Pm-3m VRh3(111) on P63/m Si3N4(0001) by ML-r2SCAN+rVV10 → interfacial dipole -0.16 eV
Al$_{11}$Y$_{3}$ [Immm] by ML-r²SCAN → universal elastic anisotropy index 0.41